a-Al₀.₅Ca₀.₅O₀.₉₁N₀.₂₃/InGaP₂
functional: ML-r2SCAN with hybrid band edges
remark: a learned potential made the glass; this method failed a lab check
conduction band offset (Al₀.₅Ca₀.₅O₀.₉₁N₀.₂₃ relative to InGaP₂): 1.6 eV

a-In₀.₇Sc₀.₃O₁.₀₉N₀.₂₇/InSb
functional: ML-r2SCAN with hybrid band edges
remark: a learned potential made the glass; this method failed a lab check
conduction band offset (In₀.₇Sc₀.₃O₁.₀₉N₀.₂₇ relative to InSb): 0.7 eV

amorphous Ta2O5 on 3C-SiC
functional: ML-r2SCAN with hybrid band edges
remark: a learned potential made the glass; this method failed a lab check
conduction band offset (Ta₂O₅ relative to 3C-SiC): 1.3 eV

a-PTaO₅/ML MoS₂
functional: ML-r2SCAN with hybrid band edges
remark: a learned potential made the glass; this method failed a lab check
conduction band offset (PTaO₅ relative to MoS₂): 1.1 eV

a-Si₀.₉Zn₀.₁O₁.₉/ML WSe₂
functional: ML-r2SCAN with hybrid band edges
remark: a learned potential made the glass; this method failed a lab check
conduction band offset (Si₀.₉Zn₀.₁O₁.₉ relative to WSe₂): 1.8 eV

amorphous B1O0.6N0.6 on GaN
functional: ML-r2SCAN with hybrid band edges
remark: a learned potential made the glass; this method failed a lab check
conduction band offset (B₁O₀.₆N₀.₆ relative to GaN): 3.9 eV

a-Al₀.₅Ge₀.₅O₁.₂₇N₀.₃₂/4H-SiC
functional: ML-r2SCAN with hybrid band edges
remark: a learned potential made the glass; this method failed a lab check
conduction band offset (Al₀.₅Ge₀.₅O₁.₂₇N₀.₃₂ relative to 4H-SiC): 0.1 eV

amorphous Sn0.8La0.2O1.1 on Si
functional: ML-r2SCAN with hybrid band edges
remark: a learned potential made the glass; this method failed a lab check
conduction band offset (Sn₀.₈La₀.₂O₁.₁ relative to Si): 0.1 eV

amorphous Ta0.9Al0.1O1.75N0.44 on monolayer WS2
functional: ML-r2SCAN with hybrid band edges
remark: a learned potential made the glass; this method failed a lab check
conduction band offset (Ta₀.₉Al₀.₁O₁.₇₅N₀.₄₄ relative to WS₂): 0.4 eV

a-HfO₁.₇₁N₀.₁₉/ML MoTe₂
functional: ML-r2SCAN with hybrid band edges
remark: a learned potential made the glass; this method failed a lab check
conduction band offset (Hf₁O₁.₇₁N₀.₁₉ relative to MoTe₂): 1.7 eV

a-P₀.₇B₀.₃O₁.₀₉N₀.₂₇/Ge
functional: ML-r2SCAN with hybrid band edges
remark: a learned potential made the glass; this method failed a lab check
conduction band offset (P₀.₇B₀.₃O₁.₀₉N₀.₂₇ relative to Ge): 4.5 eV

a-Si₀.₆Sr₀.₄O₁.₆/ML MoS₂
functional: ML-r2SCAN with hybrid band edges
remark: a learned potential made the glass; this method failed a lab check
conduction band offset (Si₀.₆Sr₀.₄O₁.₆ relative to MoS₂): 3.3 eV

a-Ta₀.₈Si₀.₂S₂.₀₆N₀.₂₃/GaN
functional: ML-r2SCAN with hybrid band edges
remark: a learned potential made the glass; this method failed a lab check
conduction band offset (Ta₀.₈Si₀.₂S₂.₀₆N₀.₂₃ relative to GaN): 0.9 eV

amorphous Si0.8Sc0.2O1.38N0.35 on Si
functional: ML-r2SCAN with hybrid band edges
remark: a learned potential made the glass; this method failed a lab check
conduction band offset (Si₀.₈Sc₀.₂O₁.₃₈N₀.₃₅ relative to Si): 2.3 eV

amorphous Hf1Se1.22N0.52 on GaN
functional: ML-r2SCAN with hybrid band edges
remark: a learned potential made the glass; this method failed a lab check
conduction band offset (Hf₁Se₁.₂₂N₀.₅₂ relative to GaN): 0.8 eV

amorphous Ta0.6Al0.4O2.1 on monolayer MoTe2
functional: ML-r2SCAN with hybrid band edges
remark: a learned potential made the glass; this method failed a lab check
conduction band offset (Ta₀.₆Al₀.₄O₂.₁ relative to MoTe₂): 0.9 eV

a-Si₀.₉Er₀.₁O₁.₆₇N₀.₁₉/InGaAs₂
functional: ML-r2SCAN with hybrid band edges
remark: a learned potential made the glass; this method failed a lab check; 4f levels left out
conduction band offset (Si₀.₉Er₀.₁O₁.₆₇N₀.₁₉ relative to InGaAs₂): 4.3 eV

a-Hf₀.₈Al₀.₂O₁.₉/InGaAs₂
functional: ML-r2SCAN with hybrid band edges
remark: a learned potential made the glass; this method failed a lab check
conduction band offset (Hf₀.₈Al₀.₂O₁.₉ relative to InGaAs₂): 3.0 eV

amorphous Sc1O0.91N0.39 on monolayer WSe2
functional: ML-r2SCAN with hybrid band edges
remark: a learned potential made the glass; this method failed a lab check
conduction band offset (Sc₁O₀.₉₁N₀.₃₉ relative to WSe₂): 1.8 eV

a-BeSiO₃/InGaAs₂
functional: ML-r2SCAN with hybrid band edges
remark: a learned potential made the glass; this method failed a lab check
conduction band offset (BeSiO₃ relative to InGaAs₂): 4.5 eV

a-La₀.₆Ta₀.₄O₁.₉/GaAs
functional: ML-r2SCAN with hybrid band edges
remark: a learned potential made the glass; this method failed a lab check
conduction band offset (La₀.₆Ta₀.₄O₁.₉ relative to GaAs): 2.0 eV

a-P₀.₆Sr₀.₄O₁.₃/4H-SiC
functional: ML-r2SCAN with hybrid band edges
remark: a learned potential made the glass; this method failed a lab check
conduction band offset (P₀.₆Sr₀.₄O₁.₃ relative to 4H-SiC): 2.6 eV

a-Zr₂Y₂O₇/InP
functional: ML-r2SCAN with hybrid band edges
remark: a learned potential made the glass; this method failed a lab check
conduction band offset (Zr₂Y₂O₇ relative to InP): 2.4 eV

amorphous Nb0.6Si0.4O2.3 on SiGe
functional: ML-r2SCAN with hybrid band edges
remark: a learned potential made the glass; this method failed a lab check
conduction band offset (Nb₀.₆Si₀.₄O₂.₃ relative to SiGe): 0.8 eV